Compound & Symmetry & Method & Remark & Result \\
\hline
monoclinic LiB(NH₂)₄ & No. 14 & ML-r2SCAN+rVV10 & - & predicted band-gap energy 4.68 eV \\
Zr solute in Mo at 800 K & - & ML-r2SCAN meta-GGA & - & free energy of grain boundary segregation -0.59 eV \\
a-Te₀.₅₃Mg₀.₂₆Ta₀.₂₁O₁.₄₆N₀.₂₆ & - & ML-HSE06 hybrid DFT & a learned potential made the glass & predicted E_gap (incl. tail states) 3.33 eV \\
amorphous Al56Si44 oxynitride with 22% N & - & ML-r2SCAN meta-GGA & a learned potential made the glass & static relative permittivity 7.38 \\